Approximate values: calculated results with some random noise added.

At the approximate HSE level, the transition level ε(−1/−2) measured from the VBM for Ga on Si's site next to Mg on Si's site in 4H-SiC (P63mc) is 1.2 eV.
The approximate PBE0 number for the transition level ε(+2/0) measured from the VBM of B at the Al position complexed with C at the N position in aluminum nitride (AlN) is 1.3 eV.
The approximate HSE value of the transition level ε(−2/−4) measured from the VBM for Si on Hf's site next to a vacancy of Hf in HfSiO4 (I41/amd) (remark: Si_Hf–v_Hf(-4) may not be converged) is 1.67 eV.
For the transition level ε(+1/0) measured from the VBM for a missing Al atom complexed with a H interstitial in rhombohedral perovskite lanthanum aluminum oxide (remark: the host may rearrange around v_Al–H_i(+1); the host may rearrange around v_Al–H_i(0)), the approximate PBE0 value is 1.50 eV.
Approximate HSE puts the transition level ε(0/−2) measured from the VBM for Si at the Zr position complexed with interstitial O in monoclinic zirconium oxide (P21/c, monoclinic) at about 2.63 eV.
In this work, the transition level ε(0/−1) measured from the VBM for In at the Hf position complexed with Mg at the Hf position in monoclinic hafnium dioxide (remark: the host may rearrange around In_Hf–Mg_Hf(0)) at the approximate HSE level is about 1.09 eV.
The table lists the approximate HSE transition level ε(−1/−2) measured from the VBM for P at the N position complexed with a missing Ga atom in gallium(III) nitride (GaN) (remark: P_N–v_Ga can rearrange into a lower defect) as 2.20 eV.
